# ML estimates for real and hypothetical materials (not simulated directly)

We ran ML-DFT-r2SCAN on the (100) face of cubic Zn₄V₆N₁₂Te (space group I4̄3m, no. 217) and found that its E_vac − E_VBM is 5.36 eV.
We ran ML-DFT-r2SCAN on the (21-1) surface of Hg2OI (space group C2/c) and found that its E_vac − E_VBM is 6.05 eV.